CsRbInSb$_{2}$(0 1 0) slab (Pnma) by ML-r2SCAN → r²SCAN ΔE$_{ads}$(H) 0.29 eV
BaRhPdSb2 (P4/nmm) by ML-r2SCAN → predicted band gap 0.00 eV
bilayer WS2 by ML-r²SCAN+rVV10 (remark: this method failed a lab check) → energy per unit area required to separate the layers 0.344 J/m2
Na$_{2}$Tm$_{2}$CdTe$_{5}$ (Ibam), tellurium vacancy by ML-r²SCAN+rVV10 with HSE06 band edges (remark: further charges may be stable; 4f levels left out) → ε(0/−1) − E$_{v}$ 1.72 eV